Surrogate-model predictions (not first-principles results)

[ML-r2SCAN] Y2Mg2V3AsO12 [P-3]: estimated derivative of the smallest direct gap with respect to ln V = 0.1 eV
[ML-r2SCAN] Bi2Pb2O7 [Fd-3m]: estimated derivative of the smallest direct gap with respect to ln V = -1.7 eV